Output of a DFT surrogate for known or invented materials (not first-principles results)

At the ML-r²SCAN level, Sc2CuSn6 in Cmmm shows a vib. free energy (100 K) of 16.0 meV atom⁻¹.

According to ML-r²SCAN, BaSr3Ca2Ge3 in Pnma has a vib. free energy (100 K) of 12.9 meV atom⁻¹.

At the ML-r²SCAN level, monoclinic Ba5Nd3F19 in P21/m, monoclinic shows a vib. free energy (100 K) of 35.8 meV atom⁻¹.

At the ML-r²SCAN level, monoclinic Sr6As3PS12 in Cm, monoclinic shows a vib. free energy (100 K) of 30.5 meV atom⁻¹.

According to ML-r²SCAN+U+rVV10, monoclinic C2H6ZnO6 in P21/c, monoclinic has a vib. free energy (100 K) of 182.1 meV atom⁻¹.

At the ML-r²SCAN level, monoclinic Ba2SrCuTl2F14 in C2/c, monoclinic shows a vib. free energy (100 K) of 36.5 meV atom⁻¹.

According to ML-r²SCAN, trigonal Gd2SeO6 in P321, trigonal has a vib. free energy (100 K) of 66.1 meV atom⁻¹.

According to ML-r²SCAN+U, monoclinic Ba3SeO6 in C2/m, monoclinic has a vib. free energy (100 K) of 51.4 meV atom⁻¹.

According to ML-r²SCAN, Cd7Ga2Se8S2 in Cccm has a vib. free energy (100 K) of 18.0 meV atom⁻¹.

At the ML-r²SCAN+U level, orthorhombic SrPr2SO3 in Cmc21, orthorhombic shows a vib. free energy (100 K) of 42.0 meV atom⁻¹.

At the ML-r²SCAN level, La5Sc4N9 in Pbcm shows a vib. free energy (100 K) of 53.1 meV atom⁻¹.

At the ML-r²SCAN level, CaCdS2 in P3m1 shows a vib. free energy (100 K) of 28.5 meV atom⁻¹.

At the ML-r²SCAN level, Y2ZrSe5 in Pnma shows a vib. free energy (100 K) of 22.3 meV atom⁻¹.

At the ML-r²SCAN level, trigonal magnesium bismuthate in P-31m, trigonal shows a vib. free energy (100 K) of 61.2 meV atom⁻¹.

At the ML-r²SCAN level, Rb4Na4SiAs2P2 in Fd-3m shows a vib. free energy (100 K) of 19.2 meV atom⁻¹.

At the ML-r²SCAN+U level, triclinic nickel fluorosilicate in P-1, triclinic shows a vib. free energy (100 K) of 69.3 meV atom⁻¹.

According to ML-r²SCAN+U, monoclinic BaCu4PtO5 in C2/c, monoclinic has a vib. free energy (100 K) of 50.0 meV atom⁻¹.

According to ML-r²SCAN, trigonal ZnScAuF6 in P312, trigonal has a vib. free energy (100 K) of 40.6 meV atom⁻¹.

At the ML-r²SCAN level, monoclinic BaMnGa4S8 in C2, monoclinic shows a vib. free energy (100 K) of 34.9 meV atom⁻¹.

According to ML-r²SCAN, Cu2SiSe3 in Cmc21 has a vib. free energy (100 K) of 27.5 meV atom⁻¹.

At the ML-r²SCAN level, trigonal BaTl4Co2Ge3S10 in P3121, trigonal shows a vib. free energy (100 K) of 23.9 meV atom⁻¹.

At the ML-r²SCAN level, monoclinic La2(CN2)S2 in C2/m, monoclinic shows a vib. free energy (100 K) of 65.4 meV atom⁻¹.

At the ML-r²SCAN level, tetragonal Ta3W in P4/mmm, tetragonal shows a vib. free energy (100 K) of 19.0 meV atom⁻¹.

According to ML-r²SCAN, trigonal SrIn12H12 in P31c, trigonal has a vib. free energy (100 K) of 88.7 meV atom⁻¹.

According to ML-r²SCAN+U, monoclinic strontium manganese pyrophosphate in P21/c, monoclinic has a vib. free energy (100 K) of 85.6 meV atom⁻¹.

According to ML-r²SCAN, orthorhombic Ba2LaCu2GaO7 in Ima2, orthorhombic has a vib. free energy (100 K) of 47.9 meV atom⁻¹.

According to ML-r²SCAN+rVV10, Cu3P2Se6S2 in C2/m has a vib. free energy (100 K) of 29.1 meV atom⁻¹.

At the ML-r²SCAN+rVV10 level, tetragonal Te3H5KN2O5 in P4/n, tetragonal shows a vib. free energy (100 K) of 137.8 meV atom⁻¹.

According to ML-r²SCAN, orthorhombic Sr4Zr3O10 in Cmce, orthorhombic has a vib. free energy (100 K) of 51.8 meV atom⁻¹.

According to ML-r²SCAN, Ta6VAs4Au in R-3m has a vib. free energy (100 K) of 26.0 meV atom⁻¹.

At the ML-r²SCAN+rVV10 level, trigonal Sc2P3S in P3m1, trigonal shows a vib. free energy (100 K) of 44.7 meV atom⁻¹.

According to ML-r²SCAN+U, monoclinic CoMn4Se8 in C2/m, monoclinic has a vib. free energy (100 K) of 23.3 meV atom⁻¹.